Estimated by a model fitted to DFT

- hexagonal NbN(10$\bar{1}$0)/cubic Fe$_{3}$O$_{4}$(100) stack: surrogate r²SCAN+rVV10 interface separation energy 2.66 J m-2
- cubic LaSe(100)/rhombohedral KSmS$_{2}$(10$\bar{1}$4) stack: surrogate r²SCAN+rVV10 (remark: this method failed a lab check: work of separation) interface separation energy 1.16 J m-2
- Sb(0001) on PbWO4(001) (scheelite structure): surrogate r²SCAN+rVV10 (remark: this method failed a lab check: a work of adhesion's change between two substrates) work of interfacial separation per unit area 0.31 J m-2
- P6/mmm YB2(10-10) on Pnma Ca3AsN(110): surrogate r²SCAN+rVV10 (remark: this method failed a lab check: work of separation) interface separation energy 2.26 J m-2
- cubic SrS(100)/cubic CdSe(110) stack: surrogate r²SCAN+rVV10 interface separation energy 0.55 J m-2
- P-3m1 TiSe2(0001) on I4/m Nb5Te4(110): surrogate r²SCAN+rVV10 interface separation energy 0.46 J m-2
- Mo$_{2}$C(111)–Ti(0001) interface: surrogate r²SCAN+rVV10 (remark: this method has passed no lab check, and failed one on pairs that react) work of interfacial separation per unit area 4.9 J m-2
- Fd-3m NdMg2(111) on Pm-3n Nb3Au(111): surrogate r²SCAN+rVV10 interface separation energy 2.82 J m-2
- SiO$_{2}$(001) (P4$_{1}$2$_{1}$2)/chalcopyrite CaGeN$_{2}$(001) stack: surrogate r²SCAN+rVV10 interface separation energy 3.03 J m-2
- fcc Pd(110)/tetragonal Na$_{2}$HgO$_{2}$(110) stack: surrogate r²SCAN+rVV10 (remark: this method failed a lab check: work of separation) interface separation energy 1.33 J m-2
- Cmcm ScGe(010) on Pnma Ni3B(010): surrogate r²SCAN+rVV10 interface separation energy 3.49 J m-2
- cubic HfO$_{2}$(110)/monoclinic InTaO$_{4}$(010) stack: surrogate r²SCAN+rVV10 interface separation energy 1.76 J m-2
- face-centered cubic Ag(100)/fcc Pd(100) stack: surrogate r²SCAN+rVV10 interface separation energy 3.06 J m-2
- hcp Tl(10$\bar{1}$1)/cubic SrS(100) stack: surrogate r²SCAN+rVV10 (remark: this method failed a lab check: work of separation) interface separation energy 0.49 J m-2
- tetragonal LaOBr(001)/rhombohedral Ba$_{2}$BiSbO$_{6}$(11$\bar{2}$0) stack: surrogate r²SCAN+rVV10 interface separation energy 0.29 J m-2
- Fm-3m TbN(100) on R-3c LaAlO3(01-12): surrogate r²SCAN+rVV10 interface separation energy 1.17 J m-2
- cubic LaPt$_{2}$(110)/trigonal Rb$_{2}$PtC$_{2}$(10$\bar{1}$0) stack: surrogate r²SCAN+rVV10 (remark: this method failed a lab check: work of separation) interface separation energy 0.79 J m-2
- fcc Pd(110)/cubic RuSi(100) stack: surrogate r²SCAN+rVV10 (remark: this method failed a lab check: work of separation) interface separation energy 3.71 J m-2
- bcc Mo(100)/tetragonal Hf$_{3}$Si$_{2}$(100) stack: surrogate r²SCAN+rVV10 interface separation energy 4.82 J m-2
- Pm-3m KZnF3(110) on Fm-3m NiO(100): surrogate r²SCAN+rVV10 interface separation energy 0.86 J m-2
- P4/mmm MnPt(110) on Cmcm HfSi2(010): surrogate r²SCAN+rVV10 interface separation energy 3.69 J m-2
- hcp Os(10$\bar{1}$1)/hexagonal TiSe(10$\bar{1}$0) stack: surrogate r²SCAN+rVV10 interface separation energy 3.47 J m-2
- fluorite-type PrH$_{2}$(111)/NaCl-type LiH(100) stack: surrogate r²SCAN+rVV10 (remark: this method failed a lab check: work of separation) interface separation energy 0.41 J m-2
- fcc Rh(111)/tetragonal WSi$_{2}$(001) stack: surrogate r²SCAN+rVV10 interface separation energy 5.24 J m-2
- P4/mcc NbTe4(110) on R-3m Ca2AsI(10-14): surrogate r²SCAN+rVV10 (remark: this method failed a lab check: work of separation) interface separation energy 0.49 J m-2
- CaCu5-type ThIr$_{5}$(10$\bar{1}$0)/orthorhombic YAlO$_{3}$(001) stack: surrogate r²SCAN+rVV10 (remark: this method failed a lab check: work of separation) interface separation energy 2.32 J m-2
- Rh(111) on WSi2(001) (molybdenum disilicide structure): surrogate r²SCAN+rVV10 (remark: this method has passed no lab check, and failed one on pairs that react) work of interfacial separation per unit area 5.09 J m-2
- hexagonal Sc$_{2}$O$_{2}$S(0001)/orthorhombic SrGd$_{2}$O$_{4}$(100) stack: surrogate r²SCAN+rVV10 interface separation energy 0.79 J m-2
- Pnma NdRhO3(100) on R-3c Cr2O3(01-12): surrogate r²SCAN+rVV10 interface separation energy 1.86 J m-2
- BaF$_{2}$(110)–Na(110) interface: surrogate r²SCAN+rVV10 (remark: this method failed a lab check: a work of adhesion's change between two substrates) work of interfacial separation per unit area 0.37 J m-2
- tetragonal CuAl$_{2}$(110)/tetragonal AlGaAs$_{2}$(001) [zincblende (100)] stack: surrogate r²SCAN+rVV10 (remark: this method failed a lab check: work of separation) interface separation energy 1.27 J m-2
- Pm-3m Ca3BiN(110) on Pnma BaBr2(100): surrogate r²SCAN+rVV10 interface separation energy 0.41 J m-2